formula & symmetry & case & method & remark & result \\
\hline
fcc Pt(100)/tetragonal Sr$_{3}$SiO$_{5}$(110) stack & - & - & ML-r²SCAN+rVV10 with HSE06 band edges & this method failed a lab check & electron barrier 3.86 eV \\
Ca2MgSc3Ti3N9 & Pnma & - & ML-DFT-r2SCAN & - & predicted band gap 0.82 eV \\
a-Zn$_{0.9}$Al$_{0.1}$O$_{1.05}$ gate dielectric on 4H-SiC & - & - & ML-r²SCAN with hybrid band edges & a learned potential made the glass; this method failed a lab check & electron barrier -1.65 eV \\
Ag(111) on MoC(10−10) (tungsten carbide structure) & - & - & ML-r²SCAN+rVV10 & this method failed a lab check & work of separation 2.39 J/m² \\
Cr3Ge on GaAs(001) & - & - & ML-r²SCAN with HSE06 band edges & this method failed a lab check & electron barrier 0.70 eV \\
Na4Nb3TaN8 & P-4n2 & - & ML-DFT-r2SCAN & - & mean electron mass 0.70 electron masses \\
tetragonal YHo$_{4}$Cu$_{3}$SO$_{9}$ & P4/nmm & - & ML-DFT-r2SCAN & - & energy of formation -2.90 eV per atom \\
junction between InGaSb (18.75% In) and In$_{0.125}$Al$_{0.375}$Ga$_{0.5}$Sb, strained to In$_{0.875}$Al$_{0.125}$As (001) & - & - & ML-HSE06 with spin–orbit coupling & this method failed a lab check & electron barrier from the first layer into the second 0.35 eV \\
orthorhombic Gd$_{2}$ZrTa$_{2}$VO$_{11}$ & Cmce & - & ML-r²SCAN+U & - & hole mass 10.5 m_e \\
trigonal AlSiP & P3m1 & carbon substituting for phosphorus & ML-r²SCAN with HSE06 band edges & further charges may be stable & transition level above valence band (+1/0) 0.01 eV \\
Li6Ti10Ag4O25 & P1 & temperature: 300 & ML-DFT-r2SCAN & - & mean lattice thermal conductivity with one isotope of each element at 300 K by the Boltzmann equation in r2SCAN 1.68 W/(m K) \\
orthorhombic Ti$_{3}$GeC & Pnma & - & ML-DFT-HSE06 & - & predicted band gap 0.00 eV \\
AlUBr6 & C2/m & - & ML-r²SCAN+rVV10 & - & energy of formation -1.44 eV per atom \\
monoclinic SrMnN$_{2}$ & P2$_{1}$/c & neutral nitrogen vacancy, at the N-rich extreme & ML-DFT-r2SCAN & - & defect formation energy 1.24 eV \\
orthorhombic Sc$_{2}$SnSe$_{5}$ & Pbam & selenium vacancy, defect formation energy minimized over growth conditions & ML-r²SCAN with HSE06 band edges & further charges may be stable & formation energy with Fermi level in mid gap 0.66 eV \\
Zn(0001) in contact with YF$_{3}$(001) & - & - & ML-r²SCAN+rVV10 with HSE06 band edges & - & electron barrier 4.16 eV \\